Estimates for ideal, clean interfaces

crystal; theory; ideal work of separation (W_sep) [J/m2]
AuSn(101̄0) (P6₃/mmc)/Pt(100) (Fm3̄m) interface; estimated r²SCAN+rVV10; 2.97